ML estimates for materials that may not exist.

Sn2CuPd4Y (R-3m); ML-DFT (r2SCAN); plasma frequency ω_p 5.46 eV
NiFe2Sb (C2/m); ML-DFT (r2SCAN); plasma frequency ω_p 4.57 eV
Ga2Ni2MgY (Cm); ML-DFT (r2SCAN); plasma frequency ω_p 4.26 eV
TaLa3N4 (Pmn21); ML-r2SCAN+rVV10; plasma frequency ω_p 1.49 eV
Zr5Ge4 (P41212); ML-r2SCAN, from the Fermi surface; mean plasma energy ħω_p 2.02 eV
Cu2Cl3 (Cc); ML-DFT (r2SCAN); plasma frequency ω_p 1.25 eV
Y5Ru2Ga (I4/mcm); ML-DFT (r2SCAN); plasma frequency ω_p 2.26 eV
Sn3Ni4Cu8In6Sc (Pm); ML-DFT (r2SCAN); plasma frequency ω_p 4.52 eV
In3Al4Sr2 (Cmce); ML-DFT (r2SCAN); plasma frequency ω_p 3.86 eV
V5Se4S4 (P-1); ML-DFT (r2SCAN); plasma frequency ω_p 0.60 eV
Pd2IrFe6Zn10Sc3 (Cmmm); ML-DFT (r2SCAN); plasma frequency ω_p 3.11 eV
InSc3C2 (P63/mmc); ML-DFT (r2SCAN); plasma frequency ω_p 3.95 eV
Ir3DyB2 (P6/mmm); ML-r2SCAN, from the Fermi surface; mean plasma energy ħω_p 4.45 eV
Pt3Ni4Fe (I4/mmm); ML-DFT (r2SCAN); plasma frequency ω_p 5.70 eV
Ba2CaIn3Ga8Cu (Cmm2); ML-DFT (r2SCAN); plasma frequency ω_p 3.62 eV
La2RuIrGe4 (Amm2); ML-PBEsol, from the Fermi surface; mean plasma energy ħω_p 3.88 eV
Ru2WV3 (P4/mmm); ML-DFT (r2SCAN); plasma frequency ω_p 4.44 eV
Ga2Pt2Sr (I4/mmm); ML-DFT (r2SCAN); plasma frequency ω_p 5.61 eV
Al15Ta2Sc20Ge3 (P3m1); ML-r2SCAN, from the Fermi surface; mean plasma energy ħω_p 1.57 eV
Au2GaSb (R3m); ML-DFT (r2SCAN); plasma frequency ω_p 7.41 eV
GaPtLa6 (I4/mmm); ML-DFT (r2SCAN); plasma frequency ω_p 2.74 eV
Co5CrP (P4/mmm); ML-DFT (r2SCAN); plasma frequency ω_p 3.27 eV
Cu3Rh2Sr2 (P21/c); ML-DFT (r2SCAN); plasma frequency ω_p 2.47 eV
Al2ZnIr5Mg2 (P4/mbm); ML-DFT (r2SCAN); plasma frequency ω_p 5.39 eV